| Crystal | Symmetry | System | Method | Remark | Result |
|---|---|---|---|---|---|
| Pr2NBr2Cl | No. 72 | H at an interstitial site | an ML model of the study of a defect (r²SCAN+rVV10, against HSE06's band edges) | further charges may be stable | defect formation energy at mid-gap under the most favorable growth conditions 0.6 eV |
| Pm-3m PrHg(110) on R-3m Sb2Te3(0001) | - | - | ML-r²SCAN+rVV10 with HSE06 band edges | this method failed a lab check; 4f levels left out | electron Schottky barrier -0.2 eV |